## Cu8Ga6Al [R-3]
ML-r2SCAN results
Q_LSP (−ε′/ε″) at 633 nm: 0.5

## Sr5Zn3In5Ga10C2 [P-3m1]
ML-r2SCAN results
Q_LSP (−ε′/ε″) at 633 nm: 0.1